Values estimated by a neural network for known or invented materials:

When the interface of InP with AlAs, (110) orientation, at the in-plane lattice constant of InP is calculated with ML-HSE06 + spin-orbit coupling (remark: this method failed a lab check), the valence band offset of InP with respect to AlAs is -0.06 eV.
We ran ML-HSE06 + spin-orbit coupling on the interface of In0.25Al0.3125Ga0.4375As0.6875Sb0.3125 with In0.875Ga0.125As0.3125P0.6875, (110) orientation, at the in-plane lattice constant of InP (remark: this method failed a lab check) and found that its valence band offset of In0.25Al0.3125Ga0.4375As0.6875Sb0.3125 with respect to In0.875Ga0.125As0.3125P0.6875 is 0.45 eV.
When Hg0.6875Zn0.1875Cd0.125S0.1875Te0.8125/Hg0.375Cd0.625Te on CdTe(110) is calculated with ML-HSE06 + spin-orbit coupling (remark: this method failed a lab check), the valence band offset of Hg0.6875Zn0.1875Cd0.125S0.1875Te0.8125 with respect to Hg0.375Cd0.625Te is 0.09 eV.
When the interface of AlGaSb (Al content 12.5%) with GaPSb (Sb content 68.75%), (001) orientation, at the in-plane lattice constant of In0.3125Al0.6875P is calculated with ML-HSE06 + spin-orbit coupling (remark: this method failed a lab check), the valence band offset of Al0.125Ga0.875Sb with respect to GaP0.3125Sb0.6875 is 0.34 eV.
We ran ML-HSE06 + spin-orbit coupling on In0.375Ga0.625As0.5Sb0.5/Al0.125Ga0.875As0.75P0.25 on In0.5Ga0.5As(001) (remark: this method failed a lab check) and found that its valence band offset of In0.375Ga0.625As0.5Sb0.5 with respect to Al0.125Ga0.875As0.75P0.25 is 0.50 eV.
When the interface of SiSn (Sn content 12.5%) with SiGe (Ge content 25%), (001) orientation, at the in-plane lattice constant of GaAs is calculated with ML-HSE06 + spin-orbit coupling (remark: this method failed a lab check), the valence band offset of Si0.875Sn0.125 with respect to Si0.75Ge0.25 is 0.03 eV.
When the interface of MgSSe (Se content 18.75%) with Si, (001) orientation, at the in-plane lattice constant of AlAs is calculated with ML-HSE06 + spin-orbit coupling (remark: this method failed a lab check), the valence band offset of MgS0.8125Se0.1875 with respect to Si is -2.06 eV.
When the interface of In0.3125Al0.6875As0.6875P0.1875Sb0.125 with InAlAs (In content 81.25%), (001) orientation, at the in-plane lattice constant of InP is calculated with ML-HSE06 + spin-orbit coupling (remark: this method failed a lab check), the valence band offset of In0.3125Al0.6875As0.6875P0.1875Sb0.125 with respect to In0.8125Al0.1875As is -0.17 eV.
We ran ML-HSE06 + spin-orbit coupling on the interface of InGaSb (In content 31.25%) with In0.4375Al0.5625As0.6875Sb0.3125, (001) orientation, at the in-plane lattice constant of InP (remark: this method failed a lab check) and found that its valence band offset of In0.3125Ga0.6875Sb with respect to In0.4375Al0.5625As0.6875Sb0.3125 is 0.86 eV.
We ran ML-HSE06 + spin-orbit coupling on the interface of AlGaAs (Al content 75%) with Al0.1875Ga0.8125As0.3125P0.6875, (001) orientation, at the in-plane lattice constant of In0.375Al0.625As (remark: this method failed a lab check) and found that its valence band offset of Al0.75Ga0.25As with respect to Al0.1875Ga0.8125As0.3125P0.6875 is -0.20 eV.
When Zn0.3125Cd0.6875Se/In0.875Al0.125As0.1875P0.8125 on In0.25Ga0.75As(110) is calculated with ML-HSE06 + spin-orbit coupling (remark: this method failed a lab check), the valence band offset of Zn0.3125Cd0.6875Se with respect to In0.875Al0.125As0.1875P0.8125 is -0.39 eV.
When the interface of Al0.875Ga0.125As0.6875P0.3125 with In0.0625Al0.25Ga0.6875As0.4375Sb0.5625, (001) orientation, at the in-plane lattice constant of GaP is calculated with ML-HSE06 + spin-orbit coupling (remark: this method failed a lab check), the valence band offset of Al0.875Ga0.125As0.6875P0.3125 with respect to In0.0625Al0.25Ga0.6875As0.4375Sb0.5625 is -1.38 eV.